Estimates, from a fitted model

ML-estimated Young modulus [GPa]:
Ta0.5Mo0.5N is 480
B2GeMo5 is 360
SrCs4P2S8 is 23
BaAs2Ir2 [I4/mmm] is 120